Machine-learning estimates, not calculations

ML-estimated HSE06 gives a defect pair of the K interstitial and the vanadium interstitial in Ge an E_bind (energy released on pairing) for Fermi level in the middle of the gap of 0.07 eV.
ML-HSE06 gives a nearest-neighbor Be_Zr–Nb_Zr pair in m-ZrO₂ an E_bind (energy released on pairing) for Fermi level in the middle of the gap of 0.65 eV.
estimated HSE06 gives a nearest-neighbor Liᵢ–Oᵢ pair in GaAs an E_bind (energy released on pairing) for neutral defects of 0.26 eV.
ML-predicted HSE06 gives a defect pair of Mg at a substitutional site and the vanadium interstitial in diamond (C) an E_bind (energy released on pairing) for (Mg_C-vanadiumᵢ)[0] from Mg_C[-] + vanadiumᵢ[+] of 4.92 eV.